Estimated by a model fitted to DFT

* 4H-SiC, first-neighbour pair formed by a vacancy on the Si sublattice and a single Cr atom replacing Si: ML-estimated HSE06 (remark: shallow levels aren't counted) transition level for -3/-4 relative to the VBM 3.04 eV